Estimated by a model fitted to DFT

[surrogate r2SCAN+rVV10] thulium(101̄1) on top of YGa₂(0001): work of interfacial separation = 2.82 J/m^2